Estimates from a network trained on simulations for materials that may not exist (not calculations)

When C8H5Cl2NO (space group No. 14) is calculated with ML-r2SCAN+rVV10, the bulk elastic modulus is 13.7 GPa.
When C17H16N4 (space group Pc) is calculated with ML-r2SCAN+rVV10, the effective mass of electrons is 6.0 mₑ.